Estimated by a model fitted to DFT

ML-predicted r2SCAN+rVV10 predicts that rock salt-structured ScN (001) with a Cu3Au (111) overlayer (remark: this method failed its lab check) has an ideal work of separation (W_sep) of 1.45 J m-2.

ML-predicted r2SCAN+rVV10 predicts that orthorhombic perovskite-structured CaZrO3 (001) with an Au (111) overlayer (remark: this method failed a lab check: a work of adhesion's change between two substrates) has an ideal work of separation (W_sep) of 0.86 J m-2.

ML-predicted r2SCAN+rVV10 predicts that a cubic ThN (100)/α-Ti3AlC2 (0001) stack has a separation work of 2.33 J m-2.

ML-predicted r2SCAN+rVV10 predicts that a fluorite-type PtIn2 (111)/antifluorite Ir2P (100) stack has a separation work of 2.88 J m-2.